These calculated values have been blurred a little, so none is exact

* monoclinic hafnium oxide, C_O–Fᵢ complex: approximate HSE06 hybrid DFT (remark: C_O–F_i(+1) can rearrange into a lower defect; C_O–F_i can rearrange into a lower defect; F_i can rearrange into a lower defect) binding energy of the complex ((C_O-Fᵢ)• from C_O•• + Fᵢ′, positive means attraction) 2.09 eV
* monoclinic ZrO2 (space group P21/c), Ga on Zr's site next to Si on Zr's site: approximate HSE06 hybrid DFT (remark: some electrons of Ga_Zr–Si_Zr(-3) may be the host's own; the host may rearrange around Ga_Zr–Si_Zr(-3); some electrons of Si_Zr(-2) may be the host's own) binding energy of the complex ((Ga_Zr-Si_Zr)′′′ from Ga_Zr′ + Si_Zr′′, positive means attraction) 0.34 eV